Estimates, from a fitted model

Columns: ML-estimated cell parameter a [Å]; ML-estimated indentation hardness [GPa]; ML-estimated Debye temperature θ_D [K]; ML-estimated thermal conductivity k [W/(cm K)]; ML-estimated fusion temperature [K]
In₆CoTe₂ (space group P-62m) 7.98 1.87 180 0.109 760
Ta1.93Ti1.07Al0.81C2 (space group P63/mmc) 3.062 5.5 515 0.241 2690
C₄Sm₄Zn₃PdO₁₅ (space group P6₃mc) 9.71 5.7 393 0.0179 1458
NaGeLaO₄ (space group I-4) 6.93 5.2 401 0.0238 1613
Cr₀.₄Re₀.₆O₂ (space group P4₂/mnm) 4.453 12.8 546 0.110 1823
NiMg (space group Pm-3m) 3.022 1.96 396 1.18 1277
Li2.7As0.69Se0.31 (space group Fm-3m) 6.50 3.09 447 0.0268 1357
Co₁.₇₆Al₁.₂₄O₄ (space group Fd-3m) 7.77 14.2 638 0.098 2244
La₁.₈Sr₀.₂NiS₄ (space group I4/mmm) 6.92 3.40 297 0.0121 1744
LiCuPO₄ (space group R3) 8.36 6.6 513 0.0366 1179
LiZn₃SbO₆ (space group R-3c) 6.87 6.6 457 0.0294 1617
Mg₀.₈Ni₁₃.₂P₇ (space group P-6) 8.33 6.0 392 0.121 1394
FeHfLi₂O₁₂Sb₃ (space group P2₁3) 6.93 7.4 508 0.0370 1515
Cu₃AlTe₃.₇₁Se₀.₂₉ (space group P-43m) 5.997 2.05 202 0.088 1045
NaGaAu₃ (space group Pa-3) 9.06 2.91 159 0.250 891
AgTaBr₆ (space group R-3) 7.07 0.85 111 0.00497 624
LiScSe₃S₈ (space group P3m1) 10.42 1.39 221 0.0136 671
Ti0.36Cr0.64B2 (space group P6/mmm) 3.303 24.0 1055 0.52 2730
Sr3Ti1.1Fe0.9O7 (space group I4/mmm) 3.917 7.9 476 0.0246 1934
CaAsOsO (space group P4/nmm) 4.075 5.9 290 0.0421 1745
MnCrGaAg (space group F-43m) 6.026 2.98 265 0.081 1242
Ba₈Cu₅.₀₆Ge₃₂.₀₆O₀.₇Si₇.₄₆Sn₀.₆ (space group Pm-3n) 11.68 4.94 272 0.072 1029
Nd₂Pd₂O₇ (space group Fd-3m) 9.96 11.2 454 0.0489 1830
TiNiN₂ (space group P4/nmm) 3.172 11.0 631 0.174 1890